Surrogate-model predictions for real and hypothetical materials (not calculations):

Calculations on glassy Sb41Te49Se10 (at.%) with ML-HSE06 (remark: a learned potential made the glass) yield an estimated bandgap without tail states of 1.3 eV.
With ML-r2SCAN+rVV10, we obtain for Ta2Te3(20-1) grown on LiRhO2(0001) (remark: this method failed a lab check) a W_sep of 0.6 J/m².